Formula; Space group; System; Method; Remark; Result
Hf2Ir; Imm2; -; ML-PBEsol + SOC; -; phonon-limited resistivity at 300 K 74 μΩ cm
Mn; I-43m, no. 217; dilute Ir impurity; ML-DFT (r2SCAN); -; heat of solution from its element -1.19 eV
NiMgV4O12; C2; -; ML-r2SCAN+U, with HSE06's ε∞; -; static dielectric constant 8.2
Pd5Te7; C2/m; (131) surface; ML-r2SCAN+rVV10; -; surface energy 0.49 J/m2
Hf2Zr7Ti2P4N8; Cm, no. 8; -; ML-DFT (r2SCAN); without LO-TO splitting; highest zone-center phonon frequency 597 cm-1
LaNpF6; Imm2, no. 44; -; ML-r2SCAN+rVV10; -; mean electron effective mass 31 m_e
La2VPt3Ge4; P-4m2, no. 115; -; ML-DFT (r2SCAN); -; formation energy -0.94 eV/atom
rhombohedral PdCoO2 (01-15)/fcc Cu (111) interface; -; -; ML-r2SCAN+rVV10; this method failed a lab check; work of separation 2.52 J/m²
Cs6Zr3Zn3Ag2Se13; Immm, no. 71; -; ML-DFT (r2SCAN); -; mean electron effective mass 1.59 m_e
Sc3V2ZnN2; R-3m; -; ML-DFT (PBEsol); -; phonon-limited resistivity at 300 K 94 μΩ cm
Ti2ON2(011) surface; Ibca, no. 73; -; ML-DFT (r2SCAN); -; ionization energy 6.22 eV
MgCoLuS4; Imma, no. 74; -; ML-DFT (r2SCAN); -; hole mass 1.61 m_e
amorphous Ta8Se92; -; -; ML-r2SCAN with HSE06's shift; "a learned potential made the glass; this method failed a lab check"; predicted Tauc gap 1.40 eV
amorphous Si68In8Te24; -; -; ML-r2SCAN+rVV10; a learned potential made the glass; formation energy 0.10 eV/atom
LiNiF4; C2/m, no. 12; -; ML-hybrid DFT (HSE06); -; predicted band gap 3.19 eV
Cd6Se5S; C2/m, no. 12; F-for-Se substitution; ML-r2SCAN with HSE06 band edges; further charges may be stable; transition level above valence band (+1/0) 0.84 eV
Ba2Bi2Se5; P3m1, no. 156; -; ML-r2SCAN+rVV10; -; hole mass 0.89 m_e
C34H20F4O2; P-1, no. 2; -; ML-r2SCAN+rVV10; -; mean electron effective mass 6.1 m_e
Ga2TeSe2; I41md, no. 109; -; ML-r2SCANh; -; electronic permittivity 6.13
Rh (001) coating on BeAl2O4 (100); -; -; ML-r2SCAN+rVV10 with HSE06 band edges; -; electron barrier 5.41 eV
ordered In0.75Al0.25N; Cm, no. 8; H interstitial defect; ML-hybrid DFT (HSE06); further charges may be stable; transition level above valence band (+1/0) 1.39 eV
LaOs2/AlSb (001) Schottky junction; -; -; ML-DFT (r2SCAN); -; interface energy -0.58 J/m²
Ti2Nb3Ge4; P21/c, no. 14; -; ML-DFT (r2SCAN); -; shear modulus 96 GPa
Na8YSc4Bi3S16; P-1; (011) surface; ML-DFT (r2SCAN); -; surface energy 0.47 J/m2
interface of Al0.625Ga0.375As0.125Sb0.875 with In0.1875Al0.8125As0.6875Sb0.3125 (substrate: InAs(001)); -; -; ML-HSE06 + SOC; this method failed a lab check; hole barrier from the first layer into the second 0.28 eV
In2CrVO6; R3; -; ML-r2SCAN+U; -; formation energy -2.15 eV/atom
La3WN4; C2/c, no. 15; -; ML-DFT (r2SCAN); -; bulk modulus 138 GPa
amorphous Hf0.8Dy0.2O1.63N0.18 on GaN; -; -; ML-r2SCAN with hybrid band edges; "a learned potential made the glass; this method failed a lab check; 4f levels left out"; electron barrier 1.58 eV
V3W2Mo3(011) surface; Immm, no. 71; -; ML-DFT (r2SCAN); -; surface energy 3.43 J/m2
NaYSe2; R-3m, no. 166; Na vacancy; ML-hybrid DFT (HSE06); further charges may be stable; transition level above valence band (0/-1) 0.10 eV
TiV3B4; Pmm2; -; ML-DFT (r2SCAN); -; phonon-limited resistivity at 300 K 14.8 μΩ cm
BeSiAsP; I212121, no. 24; Mn-for-As substitution; ML-r2SCAN with HSE06 band edges; further charges may be stable; transition level above valence band (0/-1) 0.79 eV